## RaHo$_2$ZnO$_5$ (Pnma)
ML-DFT-r2SCAN results
distance to the next conduction band: 0.22 eV

## Li5AlSi2O8 (P21)
ML-DFT-r2SCAN results
distance to the next conduction band: 1.60 eV

## Ga8H7P3 (P21/c)
ML-r2SCAN+rVV10 results
distance to the next conduction band: 0.03 eV

## BaSn$_6$O$_{13}$ (P$\bar{1}$)
ML-DFT-r2SCAN results
distance to the next conduction band: 2.14 eV

## RbF (Fm-3m)
ML-DFT-r2SCAN results
distance to the next conduction band: 4.11 eV

## K4Ca2HfTiTe8 (P-3)
ML-r2SCAN+rVV10 results
distance to the next conduction band: 0.02 eV

## YMgZnAlSe$_5$ (P$\bar{1}$)
ML-DFT-r2SCAN results
distance to the next conduction band: 0.29 eV

## Si$_3$As$_2$Se$_3$ (P2$_1$)
ML-r2SCAN+rVV10 results
distance to the next conduction band: 0.11 eV